Calculated results with some random noise added

zircon, ZrSiO4, +1 state of the interstitial Cl atom by approximate HSE06 => activation energy for migration (along [0 0 1]) 0.52 eV
monoclinic ZrO2 (P21/c), N_O-Si_Zr complex by approximate HSE06 => neutral-state association energy 0.6 eV
hcp Co, vacancy-mediated vanadium diffusion on the cobalt sublattice by approximate r²SCAN => barrier to long-range migration in three dimensions 0.96 eV
α-Al2O3, Zn on Al's site next to Zn on Al's site by approximate HSE06 => binding energy (positive if they attract) (Zn_Al(0) + Zn_Al(0) → Zn_Al–Zn_Al(0)) 0.45 eV
ferroelectric orthorhombic HfO2, one Y atom in place of a host Hf atom immediately neighbouring F on the O sublattice by approximate HSE06 => defect-pair binding energy for F_O(+1) + Y_Hf(-1) → F_O–Y_Hf(0) 0.22 eV
HfZrO4 (Pc), Ga on Hf's site next to a vacancy of O, an ordered alloy by approximate HSE06 => +1/-1 thermodynamic level (from VBM) 4 eV
CuAu-I ordered InGaAs2 (P-4m2), Zn on Ga's site next to interstitial H, an ordered alloy by approximate HSE06 => Fermi-level-dependent binding energy at the valence band's top 0.08 eV
2H-AlN, Ti occupying one Al site adjacent to C at a site normally held by N by approximate HSE06 => E_B (neutral) 2.55 eV
3C-SiC, B on the C sublattice directly beside a single B atom replacing C by approximate HSE06 => transition level above valence band (0/-1) 1.3 eV
Y3Al5O12 (Ia-3d), S migration by the vacancy mechanism, garnet, on O's site, paired with a vacancy of O, charge 0 by approximate r2SCAN (remark: At the highest saddle the closed shell isn't the lowest electronic state) => diffusion barrier (along [1 -1 -1]) 3.58 eV
diamond cubic Si, nearest-neighbor pair of an O atom at an interstitial site and S replacing a Si atom by approximate HSE06 => energy released by the reaction S_Si(0) + O_i(0) → S_Si–O_i(0) 0.25 eV
rhombohedral LaAlO3 (R-3c), nearest-neighbor pair of Si substituting for Al and F in place of one O atom by approximate HSE06 => reaction energy gain for F_O(+1) + Si_Al(+1) → F_O–Si_Al(+2) -0.23 eV
wurtzite GaN, interstitial Ga atom as a nearest neighbour of B at a site normally held by Ga by approximate HSE06 (remark: the host may rearrange around B_Ga–Ga_i(-1)) => binding energy (positive if they attract) (Fermi level at the conduction band's bottom) 4.01 eV
zinc-blende SiGe, Sn on Ge's site next to a vacancy of Ge, an ordered alloy by approximate HSE06 (remark: Sn_Ge–v_Ge(-2) can rearrange into a lower defect; Sn_Ge(0) can rearrange into a lower defect; v_Ge(-2) can rearrange into a lower defect) => energy released by the reaction Sn_Ge(0) + v_Ge(-2) → Sn_Ge–v_Ge(-2) 0 eV
cubic BN, C_N–V_N complex with charge 0 by approximate HSE06 => migration enthalpy (in all three dimensions) 8.14 eV
zinc-blende ZnTe, H atom at an interstitial site by approximate HSE06 => energy of the +1/-1 transition above the valence band top 0.76 eV